Approximate values from a learned model for real and hypothetical materials

When diamond(111) contacted by La3S4 is calculated with ML-r²SCAN, the interface energy E_int is 3.51 J m⁻².
When BP(110) contacted by TaRu is calculated with ML-r²SCAN, the interface energy E_int is 1.07 J m⁻².
We ran ML-r²SCAN on GaSb(110) contacted by NbPt2 and found that its interface energy E_int is 0.61 J m⁻².
We ran ML-r²SCAN on SiGe(110) contacted by TiCu and found that its interface energy E_int is -0.24 J m⁻².
When InAs(110) contacted by MoN is calculated with ML-r²SCAN, the interface energy E_int is -2.05 J m⁻².
We ran ML-r²SCAN on GaN(000-1) contacted by Ti5Si3 and found that its interface energy E_int is 0.45 J m⁻².
We ran ML-r²SCAN on diamond(110) contacted by EuSi2 and found that its interface energy E_int is 3.80 J m⁻².
We ran ML-r²SCAN on GaAs(110) contacted by AuZn and found that its interface energy E_int is 0.75 J m⁻².
When Si(100) contacted by Hf3Rh5, with Ge segregation is calculated with ML-r²SCAN, the interface energy E_int is 0.43 J m⁻².
When Tm on β-Ga2O3(001) is calculated with ML-r²SCAN, the interface energy E_int is -6.68 J m⁻².
When AlP(001) contacted by HfPt3 is calculated with ML-r²SCAN, the interface energy E_int is 0.98 J m⁻².
When AlP(001) contacted by LaGe is calculated with ML-r²SCAN, the interface energy E_int is -0.07 J m⁻².
We ran ML-r²SCAN on EuSi2 on AlSb(110) and found that its interface energy E_int is 0.18 J m⁻².
When Si(100) contacted by ZrIr3, with Al segregation is calculated with ML-r²SCAN, the interface energy E_int is -0.27 J m⁻².
We ran ML-r²SCAN on ZnO(000-1) contacted by CuZn and found that its interface energy E_int is 1.08 J m⁻².
We ran ML-r²SCAN on GaN(10-10) contacted by Co2Si and found that its interface energy E_int is 2.20 J m⁻².
We ran ML-r²SCAN on Ni2In on Ge(001) and found that its interface energy E_int is 0.09 J m⁻².
When ScCo on CdTe(001) is calculated with ML-r²SCAN, the interface energy E_int is 0.13 J m⁻².
When CdS(10-10) contacted by LaOs2 is calculated with ML-r²SCAN, the interface energy E_int is -1.69 J m⁻².
We ran ML-r²SCAN on InAlP2(001) contacted by RuZn3 and found that its interface energy E_int is 0.75 J m⁻².
When AuGa on 4H-SiC(0001) is calculated with ML-r²SCAN, the interface energy E_int is 1.57 J m⁻².
When AlGaSb2(001) contacted by Pd2Si is calculated with ML-r²SCAN, the interface energy E_int is 0.52 J m⁻².
We ran ML-r²SCAN on c-BN(001) contacted by YAu and found that its interface energy E_int is 2.37 J m⁻².
When HfW2 on InAs(110) is calculated with ML-r²SCAN, the interface energy E_int is 0.60 J m⁻².